amorphous SiSrMgOxNy (Si:Sr:Mg = 79:15:6, O:N = 95:5)
functional: ML-r2SCAN
remark: a learned potential made the glass
formation energy: -2.87 eV/atom

amorphous SiAlOxNy (Si:Al = 54:46, O:N = 67:33)
functional: ML-r2SCAN
remark: a learned potential made the glass
formation energy: -2.31 eV/atom

amorphous As40Ga8S38Te14
functional: ML-r2SCAN+D3
remark: a learned potential made the glass
formation energy: -0.11 eV/atom

amorphous SiYOxNy (Si:Y = 86:14, O:N = 89:11)
functional: ML-r2SCAN
remark: a learned potential made the glass
formation energy: -2.77 eV/atom

amorphous Sc73Si27 oxynitride with 11% N
functional: ML-r2SCAN
remark: a learned potential made the glass
formation energy: -3.20 eV/atom

amorphous LaSiAlOxNy (La:Si:Al = 52:27:21, O:N = 92:8)
functional: ML-r2SCAN
remark: a learned potential made the glass
formation energy: -3.26 eV/atom

amorphous Al0.51Ta0.41Si0.08O1.95
functional: ML-r2SCAN
remark: a learned potential made the glass
formation energy: -3.02 eV/atom

amorphous As17Ga29Te54
functional: ML-r2SCAN+D3
remark: a learned potential made the glass
formation energy: -0.16 eV/atom

amorphous As36Se64
functional: ML-r2SCAN+D3
remark: a learned potential made the glass
formation energy: -0.01 eV/atom

amorphous Si0.75Ta0.17Y0.08O2.045
functional: ML-r2SCAN
remark: a learned potential made the glass
formation energy: -2.98 eV/atom

amorphous Ga31Se69
functional: ML-r2SCAN+D3
remark: a learned potential made the glass
formation energy: -0.41 eV/atom

amorphous As21Ga65Sb14
functional: ML-r2SCAN+D3
remark: a learned potential made the glass
formation energy: -0.32 eV/atom

amorphous Ge69Te31
functional: ML-r2SCAN+D3
remark: a learned potential made the glass
formation energy: 0.05 eV/atom

amorphous Ge36Ga7Se57
functional: ML-r2SCAN+D3
remark: a learned potential made the glass
formation energy: -0.23 eV/atom

amorphous Ga33Ta34Te33
functional: ML-r2SCAN+D3
remark: a learned potential made the glass
formation energy: -0.79 eV/atom

amorphous SiTaOxNy (Si:Ta = 58:42, O:N = 67:33)
functional: ML-r2SCAN
remark: a learned potential made the glass
formation energy: -2.20 eV/atom